Surrogate-model predictions

1. bixbyite indium(III) oxide (space group Ia-3, No. 206), migration of the Sn interstitial, q = +2: estimated r2SCAN migration barrier 1.37 eV